# Estimates from a network trained on simulations for real and hypothetical materials

We ran ML-DFT (r2SCAN) on MoPO₄·H₂O (C2/c, no. 15) and found that its modulus of rigidity (G) is 37 GPa.

We ran ML-hybrid DFT (HSE06) on KNa₃Li₂Mg₃Te₆ (P3m1, no. 156) and found that its estimated band gap is 2.6 eV.

When MnCo3Ni3B3 (P63mc) is calculated with ML-DFT (r2SCAN), the estimated band gap is 0.0 eV.

When Zr₀.₆₇Hf₀.₃₃O₁.₄₁N₀.₄ glass is calculated with ML-DFT (r2SCAN) (remark: a learned potential made the glass), the static k value is 25.